Machine-learning estimates, not calculations

monoclinic ZrS<sub>3</sub>(001) covered by cubic KF(100) | estimated r2SCAN+rVV10 | interfacial work of separation 0.22 J/m^2
Pnma Sb2Se3(100) on Pnma YScO3(001) | estimated r2SCAN+rVV10 | interfacial work of separation 0.63 J/m^2
Hf(0001) deposited on B-ended aluminium diboride-structured HfB<sub>2</sub>(0001) | estimated r2SCAN+rVV10 (remark: this method has passed no lab check, and failed one on pairs that react) | interfacial work of separation 7.71 J/m^2
tetragonal CoPt(100) covered by tetragonal NbP(101) | estimated r2SCAN+rVV10 | interfacial work of separation 3.83 J/m^2
Pm-3m TaIr3(111) on Fd-3m MgCu2(111) | estimated r2SCAN+rVV10 | interfacial work of separation 4.25 J/m^2
Sr(111) deposited on wurtzite-structured GaN(10−10) | estimated r2SCAN+rVV10 (remark: this method failed its lab check) | interfacial work of separation 1.72 J/m^2
cubic Co<sub>2</sub>FeAl(110) covered by monoclinic MoO<sub>2</sub>(010) | estimated r2SCAN+rVV10 | interfacial work of separation 1.99 J/m^2
tetragonal ScPO<sub>4</sub>(100) covered by cubic BAs(110) | estimated r2SCAN+rVV10 | interfacial work of separation 0.28 J/m^2
orthorhombic ZnO<sub>2</sub>H<sub>2</sub>(001) covered by cubic Nb(110) | estimated r2SCAN+rVV10 (remark: this method failed a lab check: work of separation) | interfacial work of separation 2.19 J/m^2
cubic Ni(110) covered by hexagonal Pd<sub>2</sub>Ge(11-21) | estimated r2SCAN+rVV10 | interfacial work of separation 3.47 J/m^2
hexagonal C(0001) covered by hexagonal Nb<sub>2</sub>GaC(0001) | estimated r2SCAN+rVV10 | interfacial work of separation 1.29 J/m^2
cubic Ta(100) covered by hexagonal La(0001) | estimated r2SCAN+rVV10 | interfacial work of separation 2.76 J/m^2
orthorhombic YSi(010) covered by cubic Cu(100) | estimated r2SCAN+rVV10 | interfacial work of separation 2.29 J/m^2
cubic PtAs<sub>2</sub>(110) covered by hexagonal TaB<sub>2</sub>(10-12) | estimated r2SCAN+rVV10 (remark: this method failed a lab check: work of separation) | interfacial work of separation 2.71 J/m^2
hexagonal NbSi<sub>2</sub>(10-10) covered by tetragonal TaNi<sub>2</sub>(001) | estimated r2SCAN+rVV10 | interfacial work of separation 4.59 J/m^2
hexagonal YCu<sub>5</sub>(10-10) covered by cubic Al(100) | estimated r2SCAN+rVV10 | interfacial work of separation 2.67 J/m^2
cubic Nb(111) covered by cubic Co<sub>2</sub>MnGa(110) | estimated r2SCAN+rVV10 | interfacial work of separation 4.13 J/m^2
hexagonal Mo<sub>2</sub>GaC(10-12) covered by tetragonal Pa(101) | estimated r2SCAN+rVV10 | interfacial work of separation 4.43 J/m^2
P63/mmc C(0001) on Pm-3m ScAl3(110) | estimated r2SCAN+rVV10 | interfacial work of separation 0.45 J/m^2
W(111) [Im-3m] covered by tetragonal NbP(103) | estimated r2SCAN+rVV10 | interfacial work of separation 3.63 J/m^2
Fm-3m Pd(111) on Fm-3m Th(111) | estimated r2SCAN+rVV10 | interfacial work of separation 4.68 J/m^2
rhombohedral RbLuO<sub>2</sub>(0001) covered by cubic KI(100) | estimated r2SCAN+rVV10 | interfacial work of separation 0.19 J/m^2
cubic RbCaF<sub>3</sub>(110) covered by tetragonal Ga<sub>2</sub>Te<sub>5</sub>(101) | estimated r2SCAN+rVV10 | interfacial work of separation 0.58 J/m^2
tetragonal Hf<sub>3</sub>Si<sub>2</sub>(100) covered by cubic Nb<sub>3</sub>Al<sub>2</sub>C(100) | estimated r2SCAN+rVV10 | interfacial work of separation 4.89 J/m^2